Predictions of a model fitted to DFT for real and hypothetical materials (not calculations).

[ML-r2SCAN] VBO4 (#152): bulk modulus K = 32 GPa
[ML-r2SCAN+rVV10] Gd2O3(110) (Ia-3)/Ca4Bi2O(001) (I4/mmm) interface, lattice match 2 (remark: this method failed a lab check): work of separation (WoS) = 1.0 J m-2
[ML-r2SCAN+rVV10] melt-quenched amorphous Ge0.76Si0.24O2 (remark: a learned potential made the glass): per-atom formation energy = -2.0 eV/atom
[ML-r2SCAN] (211) GaLa2Ge2 surface (#127): γ_surf = 0.8 J m-2
[ML-r2SCAN] PdGaAl3Mg (#174): predicted bandgap energy = 0.0 eV
[ML-r2SCAN] LaLiSi5H9N5 (#14): high-frequency relative permittivity = 3.5
[ML-HSE06] CdS (#225), P substituting for S (remark: further charges may be stable): charge-state transition level (+/0) referenced to the VBM = 0.6 eV
[ML-r2SCAN] AuAgSr2 (#173): ΔEf = -0.5 eV/atom
[ML-r2SCAN] (010) Fe5CuN4 surface (#36): γ_surf = 1.2 J m-2
[ML-r2SCAN] BaH2 (#225), T/K = 300: phonon thermal conductivity of the isotopically pure crystal = 11 W/m·K
[ML-r2SCAN] a-SiO2/(Ce,Sr)Ox/a-HfO2 (Ce:Sr = 50:50 in the interlayer) (remark: a learned potential made the glass; this method failed a lab check; the HfO2 is largely crystalline): ΔVT = -0.73 V
[ML-RPBE] (116) La2CaSb2 surface (#139): *CH3 adsorption energy ΔE from RPBE = 0.2 eV